Estimated by a model fitted to DFT

| formula | space group | case | method | remark | result |
|---|---|---|---|---|---|
| wurtzite GaN | P63mc | nearest-neighbor pair of a F_i interstitial and hafnium in place of one gallium atom | estimated HSE06 | - | energy lowering upon pairing, Hf_Ga(+1) + F_i(-1) → Hf_Ga–F_i(0) 1.03 eV |
| cubic BAs | F-43m | P_B-Se_As pair | ML-HSE06 | shallow levels aren't counted | +1/0 level, VBM-referenced 1.68 eV |
| Sc2O3 | - | diffusing Hf interstitials [+4], bixbyite | ML-predicted r2SCAN | - | migration barrier 2.27 eV |
| polar orthorhombic HfO2 | - | Sr substituting for Hf directly beside Re at a site normally held by Hf | ML-estimated HSE06 | shallow levels aren't counted | transition level above valence band (-6/-7) 5.87 eV |
| θ-Al2O3 | - | F-on-O substitution adjacent to substitutional C on the O site | surrogate HSE06 | - | binding energy (attraction positive) for C_O(+4) + F_O(+1) → C_O–F_O(+5) -1.72 eV |
| 3C-SiC | - | Cr(i) carrying total charge 0 | estimated r2SCAN | - | migration barrier 3.16 eV |
| 2H-MoS2 | P63/mmc | F_S-Y_Mo pair | ML-HSE06 | - | association energy for F_S(+1) + Y_Mo(-1) → F_S–Y_Mo(0) 1.58 eV |
| monoclinic ZrO2 | - | nearest-neighbor pair of Sr at a Zr site and Ba replacing a Zr atom | estimated HSE06 | shallow levels aren't counted | transition level above valence band (-2/-4) 2.21 eV |
| bulk hexagonal BN | - | Mo_B substitution paired with substitutional Zr on the B sublattice | ML-HSE06 | shallow levels aren't counted | +1/0 thermodynamic level (from VBM) 3.21 eV |
| crystalline InGaZnO4, with Ga and Zn ordered in rows | - | single Sb atom replacing In directly beside the Cr interstitial | estimated HSE06 | - | pair binding energy at total charge +2 0.21 eV |
| CuAu-I ordered InGaAs2 | P-4m2 | Ca on Ga's site next to Nb on Ga's site, an ordered alloy | ML-predicted HSE06 | - | binding energy (positive if they attract) (Ca_Ga(-1) + Nb_Ga(0) → Ca_Ga–Nb_Ga(-1)) 0.07 eV |
| ZnS | F-43m | vacancy-mediated N diffusion, zinc-blende, on S's site, paired with a vacancy of S, charge -1 | surrogate r2SCAN | - | long-range migration barrier 2.72 eV |
| rhombohedral LaAlO3 | - | Sr on La's site next to interstitial Mn | ML-estimated HSE06 | shallow levels aren't counted | +1/0 ionization level above the VBM 2.94 eV |
| GaP | F-43m | diffusing Na interstitials [+1], zinc-blende | ML-r2SCAN | - | migration enthalpy 1 eV |
| fluorite CaF2 | - | substitutional Re on the Ca sublattice beside Ga substituting for Ca | surrogate HSE06 | shallow levels aren't counted | position of the -1/-2 level above the VBM 8.38 eV |
| hafnon, HfSiO4 | - | Co atom at an interstitial site beside Ag at a Hf site | estimated HSE06 | - | binding energy (positive if they attract) (Ag_Hf(-1) + Co_i(+2) → Ag_Hf–Co_i(+1)) 2.75 eV |
| wurtzite AlN | - | Lu_Al-Ni_i pair | estimated HSE06 | - | pair binding energy (Lu_Al(0) + Ni_i(+1) → Lu_Al–Ni_i(+1)) 0.26 eV |
| germanium | - | Ag on Ge's site next to Bi on Ge's site | estimated HSE06 | shallow levels aren't counted | transition level above valence band (0/-1) 0.29 eV |
| SiGe | - | mobile interstitial Cr in the +3 charge state, ordered zinc-blende | estimated r2SCAN | - | hopping barrier for long-range diffusion 1.3 eV |
| Y2O3 | Ia-3 | diffusing Pd interstitials with charge +1, bixbyite | ML-predicted r2SCAN | - | migration barrier 0.91 eV |
| bixbyite In2O3 | - | La substituting for In immediately neighbouring the Br-on-O substitution | estimated HSE06 | shallow levels aren't counted | transition level above valence band (+3/+1) 0.45 eV |
| β-Ga2O3 | - | nearest-neighbor pair of an oxygen interstitial and a sulfur atom occupying an oxygen site | surrogate HSE06 | - | binding energy at E_F = the host's own trapped hole's level 1.26 eV |
| WSe2 | - | Ga on interstitial sites in the 0 charge state, bulk 2H | estimated r2SCAN | - | migration barrier 1.24 eV |
| diamond cubic Si | Fd-3m | nearest-neighbour configuration of Ag at a site normally held by Si and P substituting for Si | ML-predicted HSE06 | - | binding energy (attraction positive) for Ag_Si(-2) + P_Si(+1) → Ag_Si–P_Si(-1) 1.43 eV |